Rough figures, taken from calculations and perturbed at random.

When Si0.5Ge0.5 on (001) Si with Pb substitution for either Ge or Si at the interface (areal density 1.69 × 10¹⁴ cm⁻²) (remark: the alloy is an ordered stand-in) is treated with approximate HSE, the segregation energy (from the interior of Si) is about -0.06 eV.
The approximate r²SCAN data give the segregation energy (from the interior of Ge) for substitutional Mg on Ge or Si sites at the Ge/Si(110) interface (areal density 0.8 × 10¹⁴ cm⁻²) as 0.05 eV.
For reference, the approximate r²SCAN segregation energy (from the interior of Ge) for substitutional Sn on Ge or Si sites at the Ge/Si0.25Ge0.75(001) interface (areal density 0.79 × 10¹⁴ cm⁻²) (remark: the alloy is an ordered stand-in) is 0.0 eV.
At the approximate r²SCAN level, the segregation energy (from the interior of In0.5Ga0.5As) for antimony substituted for arsenic at the interface of In0.5Al0.5As grown on In0.5Ga0.5As(001) (areal density 0.72 × 10¹⁴ cm⁻²) is about -0.01 eV.
Based on approximate HSE, the segregation energy (from the interior of Si) for Sn substituting for Ge or Si at the Si/Si0.75Ge0.25(001) interface (areal density 1.66 × 10¹⁴ cm⁻²) (remark: the alloy is an ordered stand-in) is estimated at -0.02 eV.
For reference, the approximate HSE segregation energy (from the interior of GaN) for a substitutional Sn impurity (Al or Ga site) at the AlN/GaN(0001) interface (areal density 2.85 × 10¹⁴ cm⁻²) is 0.10 eV.
